Surrogate-model predictions

1. 4H-CSi in P63mc, no. 186, defect pair of vanadium incorporated on the Si sublattice and vanadium incorporated on the Si sublattice: ML-HSE06 binding energy ((vanadium_Si–vanadium_Si)⁻¹ from vanadium_Si⁻¹ + vanadium_Si⁰, positive means attraction) 0.41 eV
2. Hf0.5Zr0.5O2 in hafnia's polar orthorhombic form, with Hf and Zr in alternate (001) planes, substitutional I on the O sublattice paired with a P atom occupying a Zr site: ML-HSE06 binding energy for all-neutral constituents 2.6 eV
3. alpha-Al2O3 in R-3c, Te_O-F_i pair: ML-HSE06 pair binding energy for a Fermi level at the valence band's top 1.51 eV